Surrogate-model predictions for real and hypothetical materials (not first-principles results):

When the α-Ta(110)/tetragonal Hf3Si2(110) interface is calculated with ML-r²SCAN+rVV10, the shortest interfacial contact distance is 2.64 angstrom. When Cs3NdSb2O6 (#121) is calculated with ML-r2SCAN, the mdh* is 1.59 m_e.